Estimates, from a fitted model

Columns: ML-estimated thermal conductivity [W m⁻¹ K⁻¹]; ML-estimated θ_D [K]; ML-estimated bulk modulus B [GPa]; ML-estimated melting point [kelvins]
Zn2P2H4PbO10 = 1.38, 381, 70, 961
Cs2PBr7 = 0.448, 114, 11, 689
Zn0.365Cr0.0136Ga0.4394S = 4.09, 312, 58, 1415
RbGaAs2O7 = 2.48, 376, 62, 1244
Pr9P16Cl3 = 2.09, 317, 75, 1671
orthorhombic GaO3Tm = 5.5, 509, 190, 2088
NiN3 = 15.2, 488, 78, 850
BaHfSe3 = 0.87, 213, 62, 1809
Nd2Te5SrSb2O5 = 9.0, 216, 59, 1276
Hg3Si2Te6 = 0.64, 130, 29, 755
BiS0.53Se0.47Cl [Pnma] = 0.76, 159, 31, 781
Rb1.9In4H0.1O7 = 3.07, 316, 100, 1620
CuP6Pd6 = 11.5, 283, 140, 1166
Te0.98Se0.02 = 1.54, 152, 19, 680
Mg2Ga2Te5 = 1.96, 189, 32, 1078
C3N = 36.4, 520, 40, 1065
Y3AlO6 = 4.77, 535, 160, 2412
Sr3Ho4O9 = 2.10, 385, 120, 2457
Ca0.95Mg0.05CO3 = 2.37, 502, 73, 1336
GePbO2 = 2.68, 242, 55, 1106
Zn10GeP8 = 3.44, 359, 75, 1393
VZrSb = 6.5, 340, 120, 1985
HfY0.03Zr0.97S6 [Pm] = 3.97, 276, 46, 1557
TiZn2Bi2 = 2.05, 188, 55, 917